Machine-learning estimates, not calculations

zinc-blende SiGe in F-43m, Ag on Ge's site next to C on Si's site, an ordered alloy by ML-estimated HSE06 hybrid DFT (remark: shallow levels aren't counted) -> (-2/-1) CTL above the VBM 0.94 eV
diamond-cubic Ge, defect pair of the beryllium interstitial and the chromium interstitial (Be(i)–Cr(i)) by ML-predicted HSE06 hybrid DFT (remark: shallow levels aren't counted) -> (0/+1) CTL above the VBM 0.62 eV
HfSiO4 in No. 141, defect pair of substitutional tellurium on the oxygen site and substitutional zirconium on the silicon site (Te(O)–Zr(Si)) by surrogate HSE06 hybrid DFT (remark: shallow levels aren't counted) -> (+1/+2) CTL above the VBM 2.12 eV
ZnGaInO4 in No. 10, defect pair of substitutional strontium on the indium site and the hydrogen interstitial (Sr(In)–H(i)), chemically ordered alloy by ML-predicted HSE06 hybrid DFT (remark: shallow levels aren't counted) -> (0/+1) CTL above the VBM 0.18 eV
β-Si3N4, defect pair of substitutional arsenic on the silicon site and a silicon-site vacancy (As(Si)–V(Si)) by estimated HSE06 hybrid DFT (remark: shallow levels aren't counted) -> (-5/-3) CTL above the VBM 5.32 eV
cubic In2O3, defect pair of the chlorine interstitial and the iron interstitial (Cl(i)–Fe(i)) by ML-estimated HSE06 hybrid DFT (remark: shallow levels aren't counted) -> (+1/+2) CTL above the VBM 2.1 eV
C in Fd-3m, Be on C's site next to interstitial F by ML-estimated HSE06 hybrid DFT (remark: shallow levels aren't counted) -> (-3/-2) CTL above the VBM 4.47 eV
alpha-BeO, defect pair of substitutional fluorine on the oxygen site and substitutional tantalum on the beryllium site (F(O)–Ta(Be)) by ML-estimated HSE06 hybrid DFT (remark: shallow levels aren't counted) -> (-1/0) CTL above the VBM 7.15 eV
m-ZrO2, defect pair of substitutional silicon on the zirconium site and the hydrogen interstitial (Si(Zr)–H(i)) by ML-estimated HSE06 hybrid DFT (remark: shallow levels aren't counted) -> (-1/+1) CTL above the VBM 3.61 eV
rutile GeO2 in P42/mnm, Cl on O's site next to Sc on Ge's site by ML-predicted HSE06 hybrid DFT (remark: shallow levels aren't counted) -> (0/+1) CTL above the VBM 0.29 eV
2H-WS2, defect pair of substitutional carbon on the sulfur site and substitutional indium on the tungsten site (C(S)–In(W)) by ML-estimated HSE06 hybrid DFT (remark: shallow levels aren't counted) -> (-2/-1) CTL above the VBM 0.59 eV
wurtzite GaN, defect pair of substitutional fluorine on the nitrogen site and substitutional molybdenum on the gallium site (F(N)–Mo(Ga)) by surrogate HSE06 hybrid DFT (remark: shallow levels aren't counted) -> (+1/+2) CTL above the VBM 2.37 eV
wurtzite AlN in No. 186, defect pair of substitutional gallium on the aluminum site and the hydrogen interstitial (Ga(Al)–H(i)) by ML-HSE06 hybrid DFT (remark: shallow levels aren't counted) -> (-1/+1) CTL above the VBM 3.28 eV
4H-SiC in No. 186, defect pair of substitutional copper on the silicon site and substitutional zinc on the silicon site (Cu(Si)–Zn(Si)) by estimated HSE06 hybrid DFT (remark: shallow levels aren't counted) -> (-2/-1) CTL above the VBM 1.01 eV
Si2N2O in No. 36, defect pair of substitutional gallium on the silicon site and substitutional lithium on the silicon site (Ga(Si)–Li(Si)) by ML-HSE06 hybrid DFT (remark: shallow levels aren't counted) -> (-4/-3) CTL above the VBM 4 eV
monoclinic HfO2 in P21/c, interstitial Li next to interstitial vanadium (V, which isn't a vacancy) by ML-HSE06 hybrid DFT (remark: shallow levels aren't counted) -> (-2/-1) CTL above the VBM 5.63 eV
A-type La2O3, defect pair of substitutional tin on the lanthanum site and substitutional tellurium on the oxygen site (Sn(La)–Te(O)) by ML-estimated HSE06 hybrid DFT (remark: shallow levels aren't counted) -> (+5/+7) CTL above the VBM 0.59 eV
alpha-quartz SiO2 in No. 154, defect pair of the beryllium interstitial and the lithium interstitial (Be(i)–Li(i)) by ML-HSE06 hybrid DFT (remark: shallow levels aren't counted) -> (+1/+3) CTL above the VBM 3.76 eV
ZrHfO4 in No. 7, defect pair of substitutional barium on the zirconium site and substitutional gallium on the oxygen site (Ba(Zr)–Ga(O)), chemically ordered alloy by ML-predicted HSE06 hybrid DFT (remark: shallow levels aren't counted) -> (-5/-4) CTL above the VBM 5.22 eV
CaF2 in No. 225, defect pair of a fluorine self-interstitial and the nitrogen interstitial (F(i)–N(i)) by estimated HSE06 hybrid DFT (remark: shallow levels aren't counted) -> (+1/+2) CTL above the VBM 1.75 eV
beta-Ga2O3 in C2/m, Mo on Ga's site next to interstitial Fe by surrogate HSE06 hybrid DFT (remark: shallow levels aren't counted) -> (0/+1) CTL above the VBM 3.78 eV
h-BN, defect pair of substitutional carbon on the nitrogen site and substitutional tungsten on the boron site (C(N)–W(B)) by ML-predicted HSE06 hybrid DFT (remark: shallow levels aren't counted) -> (+1/+2) CTL above the VBM 1.73 eV
rutile (TiO2), defect pair of substitutional sulfur on the oxygen site and substitutional zinc on the titanium site (S(O)–Zn(Ti)) by estimated HSE06 hybrid DFT (remark: shallow levels aren't counted) -> (-2/0) CTL above the VBM 1.68 eV
cuprite (Cu2O), defect pair of substitutional fluorine on the oxygen site and substitutional sodium on the copper site (F(O)–Na(Cu)) by surrogate HSE06 hybrid DFT (remark: shallow levels aren't counted) -> (0/+1) CTL above the VBM 0.9 eV
theta-Al2O3 in No. 12, defect pair of substitutional tantalum on the aluminum site and the iron interstitial (Ta(Al)–Fe(i)) by estimated HSE06 hybrid DFT (remark: shallow levels aren't counted) -> (-2/-1) CTL above the VBM 6.34 eV
zinc-blende CdTe, defect pair of substitutional oxygen on the tellurium site and the hydrogen interstitial (O(Te)–H(i)) by ML-HSE06 hybrid DFT (remark: shallow levels aren't counted) -> (-1/+1) CTL above the VBM 1.4 eV
zinc-blende AlAs in F-43m, Li on Al's site next to N on As's site by ML-predicted HSE06 hybrid DFT (remark: shallow levels aren't counted) -> (-2/-1) CTL above the VBM 0.74 eV
diamond cubic Si in Fd-3m, Al on Si's site next to Zn on Si's site by ML-HSE06 hybrid DFT (remark: shallow levels aren't counted) -> (-1/0) CTL above the VBM 0.28 eV
wurtzite ZnO in P63mc, Sn on Zn's site next to Zr on Zn's site by ML-HSE06 hybrid DFT (remark: shallow levels aren't counted) -> (+2/+3) CTL above the VBM 1.64 eV